Estimated by a model fitted to DFT

[estimated r2SCAN] ZnSe in F-43m, C migration by the interstitial mechanism, zinc-blende, charge +4: migration enthalpy = 1.44 eV
[surrogate r2SCAN] InGaAs2, interstitial Pt atoms in charge state +1, ordered zinc-blende: diffusion barrier = 0.37 eV
[ML-r2SCAN] AlN, +5 state of diffusing Ta interstitials, wurtzite: energy barrier for diffusion (excluding formation) = 2.33 eV
[ML-predicted r2SCAN] AlAs in F-43m, Be migration by the interstitial mechanism, zinc-blende, charge +2: hopping barrier for long-range diffusion = 0.49 eV
[ML-estimated r²SCAN] GeO2 in #136, vanadium interstitial migration, rutile, 3+ charge state: migration barrier = 1.09 eV
[estimated r2SCAN] C in Fd-3m, Ag interstitial, q = +1, diamond-cubic: diffusion barrier = 2.28 eV
[ML-estimated HSE06] tetragonal ZrO2, In_int(+3): migration energy = 2.21 eV
[surrogate r2SCAN] GaSb, interstitial W atom carrying total charge 0, zinc-blende: kinetic barrier to long-range diffusion = 1.04 eV
[ML-estimated r2SCAN] ZnTe in F-43m, Cr_int [+2], zinc-blende: migration barrier = 0.55 eV
[estimated r2SCAN] BN, Be(i) carrying total charge +2, zinc-blende: energy barrier for diffusion (excluding formation) = 1.62 eV
[ML-predicted HSE06] zircon, ZrSiO4, 0 state of interstitial Sb: kinetic barrier to long-range diffusion = 0.42 eV
[ML-estimated HSE06] In2O3 in Ia-3, migration of interstitial C, bixbyite, charge +2: energy barrier for diffusion (excluding formation) = 1.78 eV
[ML-estimated r2SCAN] LiTaO3 in R3c, Mn(i)^+1, rhombohedral: kinetic barrier to long-range diffusion = 1.12 eV
[surrogate HSE06] polar orthorhombic HfO2, As on interstitial sites with charge 0: migration energy = 1.14 eV
[surrogate r2SCAN] La2O3, Pd atom at an interstitial site in the 0 charge state, hexagonal: kinetic barrier to long-range diffusion = 0.74 eV
[ML-estimated r2SCAN] SnO in P4/nmm, interstitial Hf [+4], tetragonal: migration barrier = 1.21 eV
[ML-predicted r2SCAN] SiGe in F-43m, interstitial Ta diffusion, ordered zinc-blende, charge -1: long-range migration barrier = 2.01 eV
[ML-estimated r2SCAN] Al2O3 in C2/m, interstitial Te diffusion, θ-phase, charge 0: migration energy = 0.34 eV
[ML-estimated r2SCAN] SnO2, Cu_Sn with a neighbouring V_Sn in the -6 charge state, rutile: migration energy = 1.9 eV
[estimated r2SCAN] TiC, F_C–V_C pair, rock-salt: activation energy for migration = 3.78 eV
[estimated r2SCAN] β-Si3N4, +3 state of mobile interstitial B: migration barrier = 0.71 eV
[surrogate r2SCAN] SrTiO3 in I4/mcm, F(i) with charge +1, tetragonal: migration enthalpy = 1.74 eV
[ML-r2SCAN] Ru in P63/mmc, F substituting Ru and migrating via a Ru vacancy, hcp: migration enthalpy = 1.46 eV
[ML-predicted r2SCAN] Mo, Zn on the Mo site paired with a Mo vacancy, bcc: activation energy for migration = 1.51 eV
[surrogate r²SCAN] SiC in P6_3mc, vanadium diffusing interstitially, 4H, charge state +2: migration barrier = 3.14 eV
[ML-estimated r2SCAN] hafnon, HfSiO4, interstitially diffusing Te [+2]: migration barrier = 0.9 eV
[surrogate r2SCAN] CaF2, interstitial Co atom in charge state 0, fluorite-type: diffusion barrier = 1.3 eV
[surrogate HSE06] Cu2O, interstitially diffusing Be in charge state 0, cuprite: long-range migration barrier = 0.8 eV
[ML-r2SCAN] BeO in P63mc, mobile interstitial N, q = +3, wurtzite: rate-limiting migration barrier = 2.17 eV
[ML-estimated r2SCAN] CdTe in F-43m, migration of interstitial F, zinc-blende, charge -1: activation energy for migration = 0.91 eV
[ML-r2SCAN] Sc2O3 in Ia-3, interstitial Pd, q = 0, bixbyite: long-range migration barrier = 0.87 eV
[estimated r2SCAN] GaP in F-43m, migration of interstitial calcium, zinc-blende, charge +2: migration barrier = 1.44 eV